Machine-learning estimates, not calculations

{"formula": "bixbyite Y2O3", "case": "extra Ni atom between lattice sites directly beside N at an interstitial site", "xc": "ML-HSE06", "binding energy for N_i(-3) + Ni_i(0) → N_i–Ni_i(-3) [eV]": 0.7}